Properties predicted by machine learning for possibly hypothetical materials (not simulated directly).

ML-r2SCAN run on PrFeC2 (Cc) finished: highest plasma frequency = 0.48 eV
ML-r2SCAN run on Ni2Be (I4/mmm) finished: highest plasma frequency = 6.26 eV
ML-r2SCAN run on Rh5Pb6 intermetallic (Immm, orthorhombic) finished: highest plasma frequency = 4.04 eV
ML-r2SCAN run on ScZrCu2Sn2 (P3m1) finished: highest plasma frequency = 3.07 eV
ML-r2SCAN run on Fe2Pd5 intermetallic (C2/m, monoclinic) finished: highest plasma frequency = 4.91 eV
ML-r2SCAN+rVV10 run on SrAg2BiSe4 (strontium silver bismuth selenide) (I222, orthorhombic) finished: highest plasma frequency = 2.42 eV
ML-r2SCAN run on AgAu4Zn2Si (R-3m) finished: highest plasma frequency = 7.63 eV
ML-r2SCAN run on Mg4Sc8Sn3Pd9 intermetallic (P41, tetragonal) finished: highest plasma frequency = 2.72 eV
ML-r2SCAN run on TaReAs (tantalum rhenium arsenide) (Pnma, orthorhombic) finished: highest plasma frequency = 4.14 eV
ML-r2SCAN run on Ta7Nb3CrBi2C3 (P3m1, trigonal) finished: highest plasma frequency = 3.58 eV
ML-r2SCAN run on La8Ag2Ga intermetallic (C2/m, monoclinic) finished: highest plasma frequency = 2.57 eV
ML-r2SCAN+rVV10 run on TiV7Te7C4S (R32, rhombohedral) finished: highest plasma frequency = 1.90 eV
ML-r2SCAN run on Y43Cr14Ga6Sn7Rh4 (R3m, rhombohedral) finished: highest plasma frequency = 1.13 eV
ML-r2SCAN run on Hf4N2Te (R-3m, rhombohedral) finished: highest plasma frequency = 3.17 eV
ML-r2SCAN run on SrZnGe (strontium zinc germanide) (P4/nmm, tetragonal) finished: highest plasma frequency = 2.13 eV
ML-r2SCAN run on Ba2Ga6AgGePt6 (P4/mmm, tetragonal) finished: highest plasma frequency = 5.28 eV
ML-r2SCAN run on ZnGa24Sn14S (R-3) finished: highest plasma frequency = 4.18 eV
ML-r2SCAN run on Pt7SnBi2 intermetallic (P1, triclinic) finished: highest plasma frequency = 3.48 eV
ML-r2SCAN run on Sc3Co8CuNi12 intermetallic (I41md, tetragonal) finished: highest plasma frequency = 3.72 eV
ML-r2SCAN run on BaMnCuAl2 (I-4m2) finished: highest plasma frequency = 3.80 eV
ML-r2SCAN run on La6AlFe2Ni6 intermetallic (P-3m1, trigonal) finished: highest plasma frequency = 2.13 eV
ML-r2SCAN run on Ba2NiCa3Sn4 (P-4m2) finished: highest plasma frequency = 3.16 eV
ML-r2SCAN run on NdTe3 (Cmcm) finished: highest plasma frequency = 7.35 eV
ML-r2SCAN run on MgRhMn2 intermetallic (P4/mmm, tetragonal) finished: highest plasma frequency = 4.29 eV
ML-r2SCAN run on HfTiIrRh (P4/mmm) finished: highest plasma frequency = 6.29 eV
ML-r2SCAN run on BiDyTaO6 (bismuth dysprosium tantalum oxide) (P42nm, tetragonal) finished: highest plasma frequency = 2.34 eV
ML-r2SCAN run on Ni5Ge (C2/m) finished: highest plasma frequency = 4.59 eV
ML-r2SCAN run on Nb2Au6Ge (niobium gold germanide) (P-3m1, trigonal) finished: highest plasma frequency = 4.26 eV
ML-r2SCAN run on Mg6ZnGa intermetallic (I4/mmm, tetragonal) finished: highest plasma frequency = 7.82 eV
ML-r2SCAN run on TiTaCo2Si4 (titanium tantalum cobalt silicide) (P4mm, tetragonal) finished: highest plasma frequency = 3.39 eV
ML-r2SCAN run on TaB (Pnma) finished: highest plasma frequency = 4.72 eV
ML-r2SCAN run on NbPtNAl (I-4m2, tetragonal) finished: highest plasma frequency = 5.10 eV